Estimated by a model fitted to DFT

We ran ML-predicted HSE on a N dopant on an O site complexed with a Na dopant on a Zr site (N_O–Na_Zr) in monoclinic ZrO2 [P2_1/c] and found that its complex binding energy (positive means attraction) for N_O[+3] + Na_Zr[-1] ⇌ (N_O-Na_Zr)[+2] is 3.34 eV. When Na migration by the vacancy mechanism in In2O3 [Ia-3] (bixbyite, on In's site, paired with a vacancy of In, charge -5) is calculated with surrogate HSE, the migration barrier is 1.93 eV. We ran estimated HSE on a Sr dopant on an Al site complexed with interstitial O (Sr_Al–O_i) in 2H-AlN and found that its complex binding energy (positive means attraction) for Sr_Al[-1] + O_i[-2] ⇌ (Sr_Al-O_i)[-3] is -0.32 eV. We ran ML-estimated HSE on a N dopant on an O site complexed with a Sn dopant on a Hf site (N_O–Sn_Hf) in monoclinic HfO2 and found that its complex binding energy (positive means attraction) for neutral defects is 0.31 eV. We ran ML-estimated HSE on a Hf dopant on a Ga site complexed with interstitial Cu (Hf_Ga–Cu_i) in wurtzite GaN [P6_3mc] and found that its complex binding energy (positive means attraction) for neutral defects is 1.18 eV. When a Mg dopant on an Al site complexed with interstitial Cl (Mg_Al–Cl_i) in alpha-Al2O3 [R-3c] is calculated with ML-HSE, the complex binding energy (positive means attraction) for Fermi energy at mid-gap is 0.44 eV. We ran ML-r²SCAN on interstitial Se diffusion in BN [P6_3/mmc] (hexagonal, q=-2) and found that its migration barrier is 0.57 eV. We ran ML-estimated r²SCAN on interstitial Co diffusion in ZnTe [F-43m] (zinc-blende, q=+3) and found that its migration barrier is 0.76 eV. When interstitial Pt diffusion in Si2N2O [Cmc2_1] (orthorhombic, q=+2) is calculated with ML-predicted r²SCAN, the migration barrier is 0.93 eV. We ran surrogate HSE on In on Y's site next to Sr on Y's site in cubic Y2O3 [Ia-3] and found that its complex binding energy (positive means attraction) for Fermi energy at the conduction band edge is -0.43 eV. We ran estimated HSE on a Ca dopant on a Ga site complexed with a Mg dopant on a Ga site (Ca_Ga–Mg_Ga) in beta-Ga2O3 (remark: shallow levels aren't counted) and found that its (0/+1) donor level above the valence band is 0.62 eV. We ran surrogate HSE on an Au dopant on a Si site complexed with a Sc dopant on a Si site (Au_Si–Sc_Si) in 4H-SiC and found that its complex binding energy (positive means attraction) for Au_Si[0] + Sc_Si[-1] ⇌ (Au_Si-Sc_Si)[-1] is 0.24 eV. When S migration by the interstitial mechanism in Si3N4 [P63/m] (β-phase, charge +2) is calculated with ML-r²SCAN, the migration barrier is 0.61 eV. When interstitial Sr diffusion in HfSiO4 [I4_1/amd] (zircon-type, q=+2) is calculated with ML-predicted r²SCAN, the migration barrier is 0.45 eV. We ran estimated HSE on a lattice vacancy complexed with interstitial Ni (V_C–Ni_i) in C [Fd-3m] and found that its complex binding energy (positive means attraction) for neutral defects is 6.53 eV. We ran ML-estimated HSE on an As-on-B antisite complexed with interstitial K (As_B–K_i) in cubic BAs and found that its complex binding energy (positive means attraction) for Fermi energy at mid-gap is 0.02 eV. We ran estimated r²SCAN on interstitial Br diffusion in ZnSe [F-43m] (zinc-blende, q=-1) and found that its migration barrier is 0.79 eV. When a C dopant on a Cu site complexed with interstitial N (C_Cu–N_i) in Cu2O [Pn-3m] is calculated with surrogate HSE (remark: shallow levels aren't counted), the (0/+1) donor level above the valence band is 0.4 eV. We ran ML-r²SCAN on interstitial Ar diffusion in AlAs [F-43m] (zinc-blende, q=0) and found that its migration barrier is 1.13 eV. When interstitial B diffusion in MgO [Fm-3m] (rock-salt, q=+1) is calculated with estimated r²SCAN, the migration barrier is 2.22 eV. We ran estimated HSE on a Nb dopant on a Ca site complexed with interstitial Co (Nb_Ca–Co_i) in alpha-CaF2 (remark: shallow levels aren't counted) and found that its (-1/0) acceptor level below the conduction band is 1.29 eV. When Ni on In's site next to P on In's site in zinc-blende InP [F-43m] is calculated with ML-predicted HSE, the complex binding energy (positive means attraction) for Ni_In[-1] + P_In[+1] ⇌ (Ni_In-P_In)[0] is 0.38 eV. We ran ML-HSE on a La dopant on a Zr site complexed with a Nb dopant on a Zr site (La_Zr–Nb_Zr) in zircon (ZrSiO4) and found that its complex binding energy (positive means attraction) for Fermi energy at the valence band edge is 0.03 eV. We ran ML-HSE on F on As's site next to interstitial H in zinc-blende GaAs [F-43m] (remark: shallow levels aren't counted) and found that its (-1/+1) transition level above the valence band is 1.13 eV.